1. (101) LuGaSn surface (Pnma): ML-RPBE DFT-RPBE adsorption energy E_ads of N -0.86 eV
2. Tl2Cu(SeO3)2 (C2/m): ML-r2SCAN+rVV10 m_e* 7.3 m_e